* fcc Pb(100)/hexagonal InN(10-10) interface: ML-r²SCAN+rVV10 (remark: this method failed a lab check) ideal work of separation 1.46 J/m^2
* InGaP2(001)–ScRh3 interface: ML-DFT (r2SCAN) γ_int -0.69 J/m^2
* Bi3Cu on a-HfO2: ML-DFT (r2SCAN) (remark: a learned potential made the glass; this method failed a lab check) eWF 4.43 eV
* Si(100)–Au3Cu interface: ML-DFT (r2SCAN) γ_int 0.47 J/m^2
* diamond(111)–Zr5Ge3 interface: ML-DFT (r2SCAN) γ_int 3.18 J/m^2
* hafnium tin oxide HfSn7O16 (Immm), vacancy-mediated O self-diffusion, ion charge: -2, path: the easiest: ML-r²SCAN on a learned potential's paths activation barrier for hopping 1.29 eV
* LaNa3(BO3)4 (P21), at 300 K: ML-r²SCAN+U phonon thermal conductivity of the isotopically pure crystal 1.30 W/(m·K)
* molybdenum rhenium nitride Mo4ReN3 (P4/mmm): ML-DFT (r2SCAN) modulus of rigidity (G) 174 GPa
* Ga2AsP with an a-La0.7B0.3O1.5 overlayer: ML-r²SCAN with hybrid band edges (remark: a learned potential made the glass; this method failed a lab check) conduction band offset (La0.7B0.3O1.5 relative to Ga2AsP) 1.92 eV
* Hf3NiTeS (Pm): ML-r²SCAN, from the Fermi surface directionally averaged Drude plasma energy 2.24 eV
* Zr5Si2Sb (I4/mcm): ML-DFT (r2SCAN) modulus of rigidity (G) 76 GPa
* amorphous SiO2/HfO2 with an oxide layer of 75% Gd and 25% Rb: ML-DFT (r2SCAN) (remark: a learned potential made the glass; this method failed a lab check; the HfO2 is largely crystalline) V_th shift -0.857 V
* RbLiScF5 (C2/c): ML-DFT (r2SCAN) (remark: without LO-TO splitting) maximum zone-center phonon frequency (no LO-TO splitting) 596 cm-1
* aluminum molybdenum nitride AlMo3N5 (P-1): ML-DFT (r2SCAN) predicted band-gap energy 0.00 eV
* rhombohedral Bi2GeTe4(0001)/tetragonal Cu2HgGeS4(001) heterojunction: ML-r²SCAN+rVV10 with HSE06 band edges valence band offset ΔE_v (positive if lower in Cu2HgGeS4) -0.09 eV
* NaCa2Si3O8(OH) (P-1), C on the O site: ML-r²SCAN with HSE06 band edges (remark: further charges may be stable) (+/0) CTL above the VBM 2.83 eV